a ScGa/4H-SiC (0001) Schottky junction was studied in ML-r2SCAN with HSE06 band edges (remark: this method failed a lab check), where its φ$_{Bp}$ equals 2.0 eV. MgIn on H-terminated diamond(001) was studied in ML-r2SCAN with HSE06 band edges (remark: this method failed a lab check), where its φ$_{Bp}$ equals 0.6 eV.